A fitted model's guesses for materials that may not exist (not first-principles results):

Ca4Cu2In5 (space group P2/m) was studied in ML-DFT-r2SCAN, where its plasma frequency equals 4.88 eV. YSn4 (space group Cmcm) was studied in ML-DFT-r2SCAN, where its plasma frequency equals 5.12 eV. La2HfMnPd2Au2 (space group Cm) was studied in ML-DFT-r2SCAN, where its plasma frequency equals 2.81 eV. Within ML-r2SCAN+U, CsFe2P6O18 (space group C2/m) is found to have a plasma frequency of 0.43 eV. ThIr3B2 (space group P6/mmm) was studied in ML-DFT-r2SCAN, where its plasma frequency equals 4.81 eV. Within ML-r2SCAN, from the Fermi surface, cubic LuCu5 is found to have a mean plasma frequency of 4.25 eV. Within ML-DFT-r2SCAN, Ba3MgZnInAu15 (space group P4/mmm) is found to have a plasma frequency of 4.51 eV. Hf2ZnSnTe3Se3 (space group P3m1) was studied in ML-r2SCAN+rVV10, where its plasma frequency equals 0.62 eV. Within ML-DFT-r2SCAN, HoCo3C (space group Pm-3m) is found to have a plasma frequency of 2.10 eV. Mg4Pd2GaAl (space group P-6m2) was studied in ML-DFT-r2SCAN, where its plasma frequency equals 5.73 eV. Within ML-DFT-r2SCAN, Y4Sc2In3W2O17 (space group I-4m2) is found to have a plasma frequency of 1.15 eV. AuAl2Se4 (space group Cc) was studied in ML-r2SCAN+rVV10, where its plasma frequency equals 1.61 eV.